- Ga3AuN4 (space group #8): ML-r²SCAN r2SCAN-BTE orientationally averaged lattice thermal conductivity at room temperature in the isotopically pure limit 32 W/m-K
- V3Ga2Co16P6O37F9 (space group #1), at T = 300 K: ML-r2SCAN+U phonon thermal conductivity of the isotopically pure crystal 3.13 W/m-K
- Bi2NbO4(CN2) (space group #2): ML-r²SCAN r2SCAN-BTE orientationally averaged lattice thermal conductivity at room temperature in the isotopically pure limit 2.15 W/m-K
- SrDy2MnO5 (space group #62), at T = 300 K: ML-r2SCAN+U phonon thermal conductivity of the isotopically pure crystal 2.60 W/m-K
- TiPN3 (space group #38), at T = 300 K: ML-r²SCAN phonon thermal conductivity of the isotopically pure crystal 31.3 W/m-K
- RbTaVO5F (space group #9), temperature: 300: ML-r²SCAN r2SCAN-BTE orientationally averaged lattice thermal conductivity at room temperature in the isotopically pure limit 1.41 W/m-K
- Ni2MgO6 (space group #136): ML-r²SCAN r2SCAN-BTE orientationally averaged lattice thermal conductivity at room temperature in the isotopically pure limit 27.2 W/m-K
- BaCu4TiO(VO4)4 (space group #90), at T = 300 K: ML-r²SCAN phonon thermal conductivity of the isotopically pure crystal 1.98 W/m-K
- Mg9Al2Zn3S15 (space group #57): ML-r2SCAN+rVV10 r2SCAN-BTE orientationally averaged lattice thermal conductivity at room temperature in the isotopically pure limit 4.0 W/m-K
- Rb3Y3Zn4Si5S16 (space group P21), at 300 K: ML-r2SCAN+rVV10 phonon thermal conductivity of the isotopically pure crystal 0.73 W/m-K
- SnP2O6 (space group R-3m), at 300 K: ML-r2SCAN+U phonon thermal conductivity of the isotopically pure crystal 1.72 W/m-K
- RbBiSb2O7 (space group Pmc21), at 300 K: ML-r²SCAN phonon thermal conductivity of the isotopically pure crystal 2.50 W/m-K
- TiTa2O7 (space group #12), at T = 300 K: ML-r2SCAN+U phonon thermal conductivity of the isotopically pure crystal 6.1 W/m-K
- BaSnOS (space group P1), at 300 K: ML-r²SCAN phonon thermal conductivity of the isotopically pure crystal 1.53 W/m-K
- RbB3N2H12 (space group P21/c), at 300 K: ML-r²SCAN phonon thermal conductivity of the isotopically pure crystal 0.89 W/m-K
- ErBr3 (space group C2/m), at 300 K: ML-r2SCAN+rVV10 phonon thermal conductivity of the isotopically pure crystal 0.83 W/m-K
- CaMnFe4O8 (space group #160), at T = 300 K: ML-r2SCAN+U phonon thermal conductivity of the isotopically pure crystal 6.7 W/m-K
- K3OBr (space group Pm-3m), at 300 K: ML-r2SCAN+rVV10 phonon thermal conductivity of the isotopically pure crystal 1.07 W/m-K
- Cd4MnTe5 (space group #82), temperature: 300: ML-r²SCAN r2SCAN-BTE orientationally averaged lattice thermal conductivity at room temperature in the isotopically pure limit 5.2 W/m-K
- EuBi2O4Br (space group P4/mmm), at 300 K: ML-r²SCAN phonon thermal conductivity of the isotopically pure crystal 7.4 W/m-K
- Al4Ag2Te3I2O3 (space group #2): ML-r²SCAN r2SCAN-BTE orientationally averaged lattice thermal conductivity at room temperature in the isotopically pure limit 1.15 W/m-K
- Sc8SbSi7O28 (space group #8), at T = 300 K: ML-r²SCAN phonon thermal conductivity of the isotopically pure crystal 4.7 W/m-K
- Na3CaMnH10 (space group #121), at T = 300 K: ML-r²SCAN phonon thermal conductivity of the isotopically pure crystal 2.84 W/m-K
- Ti4Mn4Bi7SbO24 (space group P-1): ML-r²SCAN r2SCAN-BTE orientationally averaged lattice thermal conductivity at room temperature in the isotopically pure limit 1.49 W/m-K
- In2Ga2TeSO12 (space group #5), at T = 300 K: ML-r²SCAN phonon thermal conductivity of the isotopically pure crystal 5.8 W/m-K
- β-ZnC2O4, at T = 300 K: ML-r²SCAN phonon thermal conductivity of the isotopically pure crystal 2.97 W/m-K
- BiP5O14 (space group Pnma), at 300 K: ML-r²SCAN phonon thermal conductivity of the isotopically pure crystal 1.47 W/m-K
- Ag2CdSiSeS3 (space group #14), temperature: 300: ML-r²SCAN r2SCAN-BTE orientationally averaged lattice thermal conductivity at room temperature in the isotopically pure limit 0.40 W/m-K
- ZnSe2 (space group #205), at T = 300 K: ML-r²SCAN phonon thermal conductivity of the isotopically pure crystal 1.48 W/m-K
- Ag2CuAsS4 (space group I-4): ML-r²SCAN r2SCAN-BTE orientationally averaged lattice thermal conductivity at room temperature in the isotopically pure limit 0.47 W/m-K
- MgScGe4N7 (space group P21): ML-r²SCAN r2SCAN-BTE orientationally averaged lattice thermal conductivity at room temperature in the isotopically pure limit 33 W/m-K
- BP (space group #187), at T = 300 K: ML-r2SCAN+rVV10 phonon thermal conductivity of the isotopically pure crystal 312 W/m-K